Surrogate-model predictions

{"formula": "3C-carborundum", "sg": "#216", "case": "vacancy-assisted diffusion of substitutional Mo on C sites, q = +2", "xc": "estimated DFT-r2SCAN", "migration barrier [eV]": 6.11}
{"formula": "BAs", "sg": "F-43m", "case": "Mo migration by the vacancy mechanism, zinc-blende, on B's site, paired with a vacancy of B, charge +2", "xc": "ML-predicted DFT-r2SCAN", "migration barrier [eV]": 3.87}
{"formula": "monoclinic hafnium dioxide", "sg": "#14", "case": "interstitial Sc diffusion, q = +1", "xc": "ML-estimated DFT-r2SCAN", "migration barrier [eV]": 2.47}
{"formula": "corundum aluminium oxide", "sg": "#167", "case": "interstitial N diffusion, q = +1", "xc": "ML-estimated DFT-r2SCAN", "migration barrier [eV]": 2.49}
{"formula": "wurtzite beryllia", "sg": "#186", "case": "interstitial Br diffusion, q = -1", "xc": "ML-estimated DFT-r2SCAN", "migration barrier [eV]": 0.96}